Learned estimates of DFT results for real and hypothetical materials:

GdZrO4 (Pbam) by ML-r2SCAN+U, averaged at 300 K -> mean hole mass 2.92 mₑ
Sr$_{3}$CoNbN$_{4}$ (P2$_{1}$/c) by ML-r2SCAN meta-GGA -> hole mass 7.5 m_e
ordered Cs$_{1.5}$Rb$_{0.5}$AuAs (Pm) by ML-r2SCAN+rVV10 -> hole mass 1.96 m_e
YBiGaAlO6 (P-1) by ML-r2SCAN meta-GGA -> hole mass 2.17 m_e
BiGaSb$_{2}$O$_{8}$ (P312) by ML-r2SCAN meta-GGA -> hole mass 1.06 m_e
Mg$_{32}$BeV$_{7}$O$_{40}$ (Amm2) by ML-r2SCAN+U -> hole mass 24.5 m_e
Ba4FeTaO8 (Cmmm) by ML-r2SCAN meta-GGA -> hole mass 5.8 m_e
NaCuH$_{3}$ (P$\bar{1}$) by ML-r2SCAN meta-GGA -> hole mass 0.96 m_e
La2BiOF (I-4m2) by ML-r2SCAN meta-GGA -> hole mass 0.39 m_e
MgHPO$_{3}$·6H$_{2}$O (R3) by ML-r2SCAN meta-GGA -> hole mass 16.2 m_e
Rb$_{3}$SiF$_{7}$ (P4/mbm) by ML-r2SCAN meta-GGA -> hole mass 4.9 m_e
NiMnBiO$_{4}$ (Cmcm) by ML-r2SCAN+U -> hole mass 1.53 m_e
Ba$_{2}$V$_{2}$O$_{7}$ (Cmc2$_{1}$) by ML-r2SCAN meta-GGA -> hole mass 4.7 m_e
BeSi$_{2}$O$_{5}$ (P2/c) by ML-r2SCAN meta-GGA -> hole mass 5.0 m_e
Sm$_{2}$Mg$_{3}$Ti$_{6}$CuO$_{16}$ (P2$_{1}$/c) by ML-r2SCAN meta-GGA -> hole mass 14.6 m_e
PrYTi$_{3}$O$_{9}$ (P4$_{2}$/nmc) by ML-r2SCAN+rVV10 -> hole mass 2.45 m_e